At the ML-r2SCAN level, La2MgSc9Al36 (P4/nmm) shows a Debye-averaged speed of sound of 5.04 km s⁻¹.